Rough figures, taken from calculations and perturbed at random.

The n-type Schottky barrier height that approximate r2SCAN with HSE06 band edges assigns to YZn on top of GaN(000$\bar{1}$) (remark: this method failed its lab check) is about 0.8 eV.
Entry for Lu5Si3 on Si(111), with segregated Zr (remark: this method failed its lab check): approximate r2SCAN with HSE06 band edges n-type Schottky barrier height = about -0.10 eV.
The n-type Schottky barrier height obtained with approximate r2SCAN+rVV10 with HSE06 band edges for a Pd(111) contact to Sb$_2$Te$_3$ monolayer (remark: this method failed a lab check: a barrier's change between two contacts, against spectra) is about -0.27 eV.
For ScGa on β-Ga2O3(001) (remark: this method failed its lab check), the approximate r2SCAN with HSE06 band edges n-type Schottky barrier height is about 0.07 eV.
